1. largely disordered Sc₃Ca–amorphous Al₂O₃ interface, with 4.5 interfacial O atoms per nm²: ML-r²SCAN (remark: a learned potential made the glass) unrelaxed work of separation 3.47 J/m²
2. crystalline NiOs on amorphous ZrO2: ML-r²SCAN (remark: a learned potential made the glass) unrelaxed work of separation 1.83 J/m²
3. Hf₃Sr–amorphous SiO₂ interface: ML-r²SCAN (remark: a learned potential made the glass) unrelaxed work of separation 2.60 J/m²
4. W3V on amorphous SiO2: ML-r²SCAN (remark: a learned potential made the glass) unrelaxed work of separation 2.04 J/m²
5. RuW–amorphous Al₂O₃ interface, with 2 interfacial O atoms per nm²: ML-r²SCAN (remark: a learned potential made the glass) unrelaxed work of separation 2.13 J/m²
6. crystalline TiZrN2 on amorphous Al2O3: ML-r²SCAN (remark: a learned potential made the glass) unrelaxed work of separation 1.57 J/m²
7. crystalline Au₃Ca–amorphous ZrO₂ interface: ML-r²SCAN (remark: a learned potential made the glass) unrelaxed work of separation 1.80 J/m²
8. CoPt–amorphous HfO₂ interface, with 7 interfacial O atoms per nm²: ML-r²SCAN (remark: a learned potential made the glass) unrelaxed work of separation 2.48 J/m²
9. crystalline Sc₃Mo–amorphous HfO₂ interface, with 4.5 interfacial O atoms per nm²: ML-r²SCAN (remark: a learned potential made the glass) unrelaxed work of separation 3.89 J/m²
10. Cr₃Si–amorphous Al₂O₃ interface: ML-r²SCAN (remark: a learned potential made the glass) unrelaxed work of separation 1.62 J/m²
11. Ga₃Sr–amorphous SiO₂ interface: ML-r²SCAN (remark: a learned potential made the glass) unrelaxed work of separation 1.46 J/m²
12. crystalline Mo3AlC4 on amorphous HfO2 with 2 O/nm² between them: ML-r²SCAN (remark: a learned potential made the glass) unrelaxed work of separation 3.01 J/m²
13. crystalline PtRe–amorphous HfSiO₄ interface: ML-r²SCAN (remark: a learned potential made the glass) unrelaxed work of separation 1.18 J/m²
14. Sb–amorphous HfSiO₄ interface: ML-r²SCAN (remark: a learned potential made the glass) unrelaxed work of separation 0.16 J/m²
15. largely disordered PbNi on amorphous HfO2: ML-r²SCAN (remark: a learned potential made the glass) unrelaxed work of separation 0.36 J/m²
16. LuBa on amorphous Al2O3: ML-r²SCAN (remark: a learned potential made the glass) unrelaxed work of separation 2.65 J/m²
17. Ti₃Bi–amorphous HfO₂ interface: ML-r²SCAN (remark: a learned potential made the glass) unrelaxed work of separation 1.98 J/m²
18. crystalline Cu₃Zr–amorphous HfO₂ interface, with 4.5 interfacial O atoms per nm²: ML-r²SCAN (remark: a learned potential made the glass) unrelaxed work of separation 3.81 J/m²
19. crystalline HfN–amorphous HfO₂ interface: ML-r²SCAN (remark: a learned potential made the glass) unrelaxed work of separation 2.78 J/m²
20. RhTa–amorphous HfO₂ interface: ML-r²SCAN (remark: a learned potential made the glass) unrelaxed work of separation 2.95 J/m²
21. crystalline Ti₃Ag–amorphous HfSiO₄ interface: ML-r²SCAN (remark: a learned potential made the glass) unrelaxed work of separation 2.86 J/m²
22. AuHf–amorphous ZrO₂ interface: ML-r²SCAN (remark: a learned potential made the glass) unrelaxed work of separation 3.51 J/m²
23. largely disordered Ca₃Ir–amorphous Al₂O₃ interface: ML-r²SCAN (remark: a learned potential made the glass) unrelaxed work of separation 3.13 J/m²
24. crystalline Mo₃Mg–amorphous Al₂O₃ interface, with 2 interfacial O atoms per nm²: ML-r²SCAN (remark: a learned potential made the glass) unrelaxed work of separation 2.29 J/m²